To the reader: each result here is what a machine-learned model estimates the named functional would give, not a calculation or measurement. Some random noise has been added.

The ML-estimated HSE06 value of the neutral-pair binding energy for a complex of an interstitial Sc atom and Hf substituting for W at nearest-neighbour separation in WSe2 (P63/mmc) is about 1.6 eV.
Modelling a defect pair in diamond with substitutional Sr on the C site next to a single Y atom replacing C with ML-estimated HSE06, one finds that the pair binding strength (energy by which the neutral pair lies below its separate neutral constituents) is 3.5 eV.
For a system consisting of a complex of Ca occupying one Ga site and a single Si atom replacing As at nearest-neighbour separation in zinc-blende GaAs (remark: all defects neutral), the ML-estimated HSE06 pair binding energy is about -0.02 eV.
The pair binding strength (energy by which the neutral pair lies below its separate neutral constituents) for a pair of adjacent defects in Cu2O comprising an extra Cl atom between lattice sites and the Na_Cu substitutional defect, according to ML-estimated HSE06, is 0.7 eV.
Using ML-estimated HSE06, we find that the defect binding energy (pair and separate parts all uncharged, positive means bound) for an extra O atom between lattice sites adjacent to interstitial N in rock-salt MgO is 2.1 eV.
Here the binding energy (separated minus paired, all defects neutral) for a defect pair in In0.5Ga0.5As, with In and Ga in alternate (001) planes (the real alloy is mostly random) with Ti at an interstitial site next to an interstitial O atom is given by ML-estimated HSE06 as about 1.85 eV.
Next is Si3N4 containing substitutional Se on the N site and interstitial Pd as nearest neighbours, where ML-estimated HSE06 puts the neutral binding energy (referenced to the two isolated neutral defects, positive if pairing is favoured) at 0.73 eV.
Using ML-estimated HSE06, we find that the pair dissociation energy (energy needed to split the neutral pair into isolated neutral defects) for the Mn_i defect as a nearest neighbour of an extra B atom between lattice sites in ZnS is 3.2 eV.
The ML-estimated HSE06 prediction for the neutral-state binding energy of the nearest-neighbour configuration of one Cr atom in place of a host Ga atom and interstitial Mo in Ga2O3 (C2/m) is 1.79 eV.
With exchange and correlation described by ML-estimated HSE06, the binding energy (neutral pair relative to its separate neutral parts, positive if bound) for the 1NN complex of an interstitial Ni atom with Bi on the Se sublattice in bulk 2H-WSe2 is 0.9 eV.
Note on one Ga atom in place of a host Ce atom adjacent to interstitial N in CeO2 (remark: all defects neutral): binding energy with ML-estimated HSE06 is 1.8 eV.
